Surrogate-model predictions

P4132 Nb3Al2C(100) with a P42/mnm MoO2(001) overlayer by surrogate r2SCAN+rVV10 → work of separation 3.21 J m-2
Cmcm CaPtO3(010) on Pmn21 Ag3PS4(010) by surrogate r2SCAN+rVV10 → work of separation 0.91 J m-2
P4/mmm TiAl(001) with a Cmce Ga(111) overlayer by surrogate r2SCAN+rVV10 → work of separation 4.28 J m-2
P63/mmc Mg(0001) with a P4/mbm Mo3B2(100) overlayer by surrogate r2SCAN+rVV10 → work of separation 2.86 J m-2
P42/mnm MoO2(100) on R-3c GaF3(0001) by surrogate r2SCAN+rVV10 (remark: this method failed a lab check: work of separation) → work of separation 1.37 J m-2
I4/mmm KrF2(101) with a R-3c Al2O3(01-12) overlayer by surrogate r2SCAN+rVV10 → work of separation 1.03 J m-2
Fd-3m Bi2Ru2O7(100) with a Fm-3m HfN(100) overlayer by surrogate r2SCAN+rVV10 → work of separation 3.27 J m-2
P4/mmm CuAu(101) with a Pm-3m ZrRu(110) overlayer by surrogate r2SCAN+rVV10 → work of separation 3.38 J m-2
P63/mmc Dy(0001) with a Pm-3m ScAl3(111) overlayer by surrogate r2SCAN+rVV10 → work of separation 2.44 J m-2
Fm-3m ErAs(100) on Cmcm SrSn(111) by surrogate r2SCAN+rVV10 → work of separation 0.87 J m-2
P4/nmm HfSiS(001) with a Fm-3m DyH2(110) overlayer by surrogate r2SCAN+rVV10 → work of separation 1 J m-2
R-3m KDyS2(0001) with a R-3m RbDyS2(0001) overlayer by surrogate r2SCAN+rVV10 → work of separation 1.23 J m-2
Cmcm Pd3Te2(010) with a Fm-3m Rh2P(110) overlayer by surrogate r2SCAN+rVV10 → work of separation 2.34 J m-2
P-3m1 SnS2(0001) with a Pm-3m HoTl(111) overlayer by surrogate r2SCAN+rVV10 (remark: this method failed a lab check: work of separation) → work of separation 2.69 J m-2
Pm-3m HfIr3(100) on Pm-3n Nb3Sn(110) by surrogate r2SCAN+rVV10 → work of separation 5.96 J m-2
Pnma K2SO4(100) with a Pnma PtSi(011) overlayer by surrogate r2SCAN+rVV10 (remark: this method failed a lab check: work of separation) → work of separation 0.61 J m-2
Pm-3m YbHg(110) on R-3c Ga2O3(01-12) by surrogate r2SCAN+rVV10 (remark: this method failed a lab check: work of separation) → work of separation 2.1 J m-2
Pm-3m ScAl3(110) with a P6222 NbSi2(10-10) overlayer by surrogate r2SCAN+rVV10 → work of separation 3.01 J m-2
I4/mmm Hf3Te2(001) on Pm-3m NdCd(110) by surrogate r2SCAN+rVV10 → work of separation 1.01 J m-2
Pm-3m CsCl(110) with a P-62m TaN(10-10) overlayer by surrogate r2SCAN+rVV10 (remark: this method failed a lab check: work of separation) → work of separation 0.93 J m-2
P42/nmc HfO2(001) with a P4/mmm K2PtCl4(001) overlayer by surrogate r2SCAN+rVV10 → work of separation 0.25 J m-2
Pa-3 PdSb2(111) with a Fd-3m LaRu2(111) overlayer by surrogate r2SCAN+rVV10 → work of separation 2.75 J m-2
Cmc21 BaMgF4(010) with a Cc Cu2GeSe3(010) overlayer by surrogate r2SCAN+rVV10 → work of separation 0.48 J m-2
Fd-3m Si(100) with a P63/mmc CuS(0001) overlayer by surrogate r2SCAN+rVV10 (remark: this method failed a lab check: work of separation) → work of separation 1.88 J m-2